{"compound": "amorphous SiO₂/HfO₂ stack with an oxide layer whose cations are 75% yttrium and 25% lead", "method": "ML-DFT-r2SCAN", "remark": "a learned potential made the glass; this method failed a lab check; the HfO2 is largely crystalline", "Vth shift [V]": -0.564}
{"compound": "amorphous SiO₂–HfO₂ dielectric stack whose tantalum oxide interlayer contains 10.9×10¹⁴ cations per square centimetre", "method": "ML-DFT-r2SCAN", "remark": "a learned potential made the glass; this method failed a lab check; the HfO2 is largely crystalline", "Vth shift [V]": -0.220}
{"compound": "amorphous SiO₂/HfO₂ stack with an oxide layer whose cations are 50% boron and 50% barium", "method": "ML-DFT-r2SCAN", "remark": "a learned potential made the glass; this method failed a lab check; the HfO2 is largely crystalline", "Vth shift [V]": -0.969}
{"compound": "amorphous SiO2/HfO2 with an oxide layer of 75% Na and 25% Pr", "method": "ML-DFT-r2SCAN", "remark": "a learned potential made the glass; this method failed a lab check; the HfO2 is largely crystalline", "Vth shift [V]": -1.386}